Estimates from a network trained on simulations for known or invented materials (not calculations).

Formula & Symmetry & System & Functional & Result \\
\hline
(10-17)-oriented ZrThC₂ surface & R-3m, No. 166 & - & an ML model of the study of adsorption in HSE06 (starting from r2SCAN's structures) & energy of sulfur adsorption with the Heyd–Scuseria–Ernzerhof (HSE06) functional -2.65 eV \\
(101)-oriented Ga₆Co₅SiAu surface & P4/mmm, No. 123 & - & ML-r²SCAN & F adsorption energy (r2SCAN) -0.81 eV \\
(001)-oriented La₂Y₄Hf₂MgPt₆ surface & Pmma, No. 51 & - & ML-RPBE & N adsorption energy (RPBE) -1.32 eV \\
(100)-oriented LaInH₂Se₄ surface & P2₁, No. 4 & - & an ML model of the study of adsorption in HSE06+D4 (starting from r2SCAN+rVV10's structures) & HSE06+D4 adsorption energy of oxygen 1.45 eV \\
(0001)-oriented CoAuGe₂ surface & P-6m2, No. 187 & - & ML-r²SCAN & H adsorption energy (r2SCAN) -0.11 eV \\
(10-1)-oriented HgWO₃F₂ surface & P2₁/m, No. 11 & - & ML-RPBE & O adsorption energy (RPBE) 3.87 eV \\
NiRh3Al5O & P-4m2 & (112) surface & ML-RPBE & energy of adsorption of COOH (GGA-RPBE) -1.01 eV \\
(001)-oriented ZrO₄₈ surface & Pmm2, No. 25 & - & ML-RPBE & H adsorption energy (RPBE) -0.84 eV \\
(10-10)-oriented LuPtAu surface & P-62m, No. 189 & - & an ML model of the study of adsorption in HSE06 (starting from r2SCAN's structures) & energy of hydrogen adsorption with the Heyd–Scuseria–Ernzerhof (HSE06) functional -0.56 eV \\
(012)-oriented GaAsSe surface & Pnma, No. 62 & - & ML-r²SCAN & r2SCAN E_ad(HCOO) -0.98 eV \\
SrCaFe2N6 & Fd-3m & (100) surface & ML-r²SCAN & r2SCAN E_ad(OH) -0.68 eV \\
(101)-oriented Ti₆Pd₅Al surface & Immm, No. 71 & - & an ML model of the study of adsorption in HSE06+D4 (starting from r2SCAN's structures) & HSE06+D4 adsorption energy of hydrogen -1.06 eV \\
(001)-oriented TlZnBO₃ surface & P-1, No. 2 & - & an ML model of the study of adsorption in HSE06 (starting from r2SCAN's structures) & adsorption energy E_ads of OH calculated with the HSE06 hybrid functional 2.25 eV \\
(102)-oriented Cr₄AlSi surface & P4/mmm, No. 123 & - & ML-r²SCAN & H adsorption energy (r2SCAN) -0.83 eV \\
(112)-oriented ZrCuGe surface & I4/mmm, No. 139 & - & an ML model of the study of adsorption in HSE06 (starting from r2SCAN's structures) & energy of nitrogen adsorption with the Heyd–Scuseria–Ernzerhof (HSE06) functional -0.30 eV \\
(01-12)-oriented Ni₂PdSi₄ surface & R-3m, No. 166 & - & ML-RPBE & H adsorption energy (RPBE) -0.44 eV \\